Estimates, from a fitted model

For each compound: ML-estimated average volume per atom [Å³]; ML-estimated bulk modulus K [GPa]
Ce₂₁Mn₈Tl₇C₁₂: 22 73
ScCo₃H₂ (space group P6/mmm, No. 191): 9.6 156
SrPr₂BeSn₂S₉: 23 56
Ga₁₁SeI₁₁Br₂: 34 17.6
NdCuW₂O₈: 13.2 101
YAu₃O₇: 13.2 124
CdN₄O₄Cl₂ (space group Pnma, No. 62): 17.4 13.4
Eu₂Si₃PN₇: 12.7 143
YH₄N₂: 9.5 43.0
RbFeBr₄: 34 11.7
YbYSe₃: 26 62
TlSnBr₃: 33 17.9
Sr₃AsN: 26 55
Ga2Cu3Mo6O18 (space group P21/c): 10.9 172
LiSbH₄S₃NF (space group P2₁/c, No. 14): 14.8 16.4
TbCaPb: 30 48.9